Estimates for ideal, clean interfaces

- I4/mmm Ba2PbO4(001) on Cmcm KCuO2(010): ML-r²SCAN+rVV10 work of separation 0.58 J/m²
- I4/mcm Hf2Ge(112) on C2/m Nb6C5(11-1): ML-r²SCAN+rVV10 work of separation 4.03 J/m²
- Cmcm FeAl6(111) on Fm-3m Na2Se(111): ML-r²SCAN+rVV10 (remark: this method failed a lab check: work of separation) work of separation 0.46 J/m²
- R-3m RbNdO2(0001) on P63/mmc MnTe(0001): ML-r²SCAN+rVV10 work of separation 0.37 J/m²
- LiTl(111) covered by In(110): ML-r²SCAN+rVV10 work of separation 1.17 J/m²
- trigonal SiO2(01-11) covered by MgCN2(01-12): ML-r²SCAN+rVV10 work of separation 0.84 J/m²
- Tm(10-11) covered by Re(10-11): ML-r²SCAN+rVV10 work of separation 3.99 J/m²
- AlB2-type YSi2(10-10) covered by MoB2(10-14): ML-r²SCAN+rVV10 work of separation 2.39 J/m²
- InGaSb2(100) [zincblende (110)] covered by Ti5Al2C3(0001): ML-r²SCAN+rVV10 (remark: this method failed a lab check: work of separation) work of separation 2.62 J/m²
- RuB2(100) covered by NbRu(101): ML-r²SCAN+rVV10 work of separation 5.18 J/m²
- TlInS2(0001) covered by MnBi(10-10): ML-r²SCAN+rVV10 (remark: this method failed a lab check: work of separation) work of separation 0.47 J/m²
- Ca3BiN(100) covered by Na3OCl(100): ML-r²SCAN+rVV10 work of separation 1.15 J/m²
- P6/mmm VB2(10-12) on P4/mmm TaRu(110): ML-r²SCAN+rVV10 work of separation 4.96 J/m²
- CuInS2(110) covered by AlB2-type YSi2(10-10): ML-r²SCAN+rVV10 (remark: this method failed a lab check: work of separation) work of separation 0.75 J/m²
- SrNb4O6(001) covered by TaB(001): ML-r²SCAN+rVV10 work of separation 2.45 J/m²
- RbLuSe2(0001) covered by cubic CdSe(110): ML-r²SCAN+rVV10 work of separation 0.26 J/m²
- CaO2(001) covered by bcc W(110): ML-r²SCAN+rVV10 (remark: this method failed a lab check: work of separation) work of separation 6.93 J/m²
- hexagonal MoTe2(0001) covered by δ-NbN(100): ML-r²SCAN+rVV10 (remark: this method failed a lab check: work of separation) work of separation 0.86 J/m²
- monoclinic MoO2(010) covered by TaO2(100): ML-r²SCAN+rVV10 work of separation 3.05 J/m²
- Fm-3m CoSi2(110) on F-43m NiMnSb(110): ML-r²SCAN+rVV10 work of separation 2.74 J/m²
- LaGa2(0001) covered by Os(0001): ML-r²SCAN+rVV10 work of separation 3.84 J/m²
- ZrH2(101) covered by Er(0001): ML-r²SCAN+rVV10 work of separation 2.27 J/m²
- trigonal La2O3(0001) covered by PbTi3O7(001): ML-r²SCAN+rVV10 work of separation 1.94 J/m²
- SrMg2As2(0001) covered by Nb3Pt(111): ML-r²SCAN+rVV10 (remark: this method failed a lab check: work of separation) work of separation 2.53 J/m²